Estimates, from a fitted model

For each compound: ML-estimated enthalpy of formation [eV/at.]; ML-estimated shear modulus [gigapascals]; ML-estimated highest optical phonon frequency [cm⁻¹]
Ho3Al7O15 is -3.63, 111, 881
Pb0.8Zn0.2O1.968 is -1.03, 47.6, 671
Ba3Co3PtF16 is -2.90, 23.8, 599
GeO (germanous oxide) is -1.41, 32.5, 571
NaReS4 is -0.59, 10.5, 486
AsNi2 (P-62m) is -0.30, 38.6, 279
LuPt2 is -1.01, 79, 219
FeIr6O13 is -0.94, 86, 775
LuBr3 (lutetium tribromide) (C2/m) is -2.12, 9.0, 210
RbPdCl3 is -1.35, 8.2, 330
VNO (I-42d) is -1.53, 49.6, 960
Y2Te5 is -1.15, 25.8, 188
NNaZn is -0.23, 53, 460
Ba2TeBr2O3 is -2.32, 15.4, 660
LaCd11 is -0.14, 25.9, 157
MgIr is -0.31, 75, 308